Estimates, from a fitted model

# ML-estimated static dielectric constant ε_s; ML-estimated total thermal conductivity [W/(m K)]
rubidium copper trifluoride (RbCuF3) is 7.0 2.0
CoTeZrO6 is 15 5.1
AgSbC (R3m, #160) is 10 7.1
Ba2Ta4SnGa4O20 is 22 1.6
CsTbV4O12 is 12 2.2
Fe3WO6 is 20 2.7
FeAs3O9 is 8 5.2
EuTiNbO6 is 34 2.9
Sc2GeCl2 is 17 3.6
NaCsMoO4 is 6.5 1.4
SmCrTe2O7 is 16 1.4
NaScCr4O8 is 12 5.0
H5MnO6 is 6.8 2.4
La2Er3Ag3O9 is 18 1.8
Ca2ZnSi2S7 is 10 1.4
CsLiO4Se is 6.0 1.3
Cd0.77Bi0.23O is 20 2.3
Nb2MgTiO8 is 25 2.1
Cu2BrN is 8 2.5
Ba2H8IrO8 is 10 1.3
Ba3CaP2S9 is 11 1.0
Tl11V3TeS12 is 22 0.29
Sr2BiNbO6 is 67 1.2
Ca2DyO5 (Pbam, #55) is 14 2.7